Machine-learning estimates, not calculations

ML-predicted r2SCAN+rVV10 run on HfMo2(110)/ZnSnF6(01-12) stack (remark: this method failed a lab check: work of separation) finished: ideal work of separation (W_sep) = 2.86 J m⁻²
ML-predicted r2SCAN+rVV10 run on WSi2(110)–V(110) interface (remark: this method has passed no lab check, and failed one on pairs that react) finished: separation work = 5.04 J m⁻²
ML-predicted r2SCAN+rVV10 run on TiSi2(001) [Fddd]/Bi2Se3(0001) stack (remark: this method failed a lab check: work of separation) finished: ideal work of separation (W_sep) = 0.79 J m⁻²
ML-predicted r2SCAN+rVV10 run on LiC(011)/Bi2OS2(001) stack finished: ideal work of separation (W_sep) = 0.35 J m⁻²
ML-predicted r2SCAN+rVV10 run on P-62m TaN(11-20) on Fm-3m GdSb(100) finished: ideal work of separation (W_sep) = 2 J m⁻²
ML-predicted r2SCAN+rVV10 run on SrCaSi(001)/Rb2S(111) stack finished: ideal work of separation (W_sep) = 0.44 J m⁻²
ML-predicted r2SCAN+rVV10 run on Fd-3m SrPd2(110) on Pm-3m SrTl(100) finished: ideal work of separation (W_sep) = 2.26 J m⁻²
ML-predicted r2SCAN+rVV10 run on CaWO4(112)–Cd(0001) interface (remark: this method failed a lab check: a work of adhesion's change between two substrates) finished: separation work = 0.44 J m⁻²